Estimated by a model fitted to DFT

Within ML-predicted HSE06, molybdenum substituting for aluminum paired with a Sn_Al substitution in α-Al2O3 (remark: shallow levels aren't counted) is found to have a +3/+2 ionization level above the VBM of 2.18 eV.
Within surrogate HSE06, a complex of Nb substituting for Hf and a Hf atom at an interstitial site in monoclinic HfO2 is found to have a pair binding energy at total charge +4 of 0.01 eV.
Within ML-HSE06, interstitial F next to interstitial Zr in monoclinic ZrO2 (remark: shallow levels aren't counted) is found to have a ε(+2/+1) − E_V of 3.62 eV.
Within surrogate HSE06, Cd on Ga's site next to Ni on Ga's site in wurtzite GaN is found to have an energy released by the reaction Cd_Ga(-1) + Ni_Ga(0) → Cd_Ga–Ni_Ga(-1) of 0.21 eV.